Surrogate-model predictions for possibly hypothetical materials (not calculations):

With ML-r²SCAN, we obtain for iridium containing dissolved cadmium at 800 kelvin a Gibbs free energy of grain boundary segregation of -0.8 eV.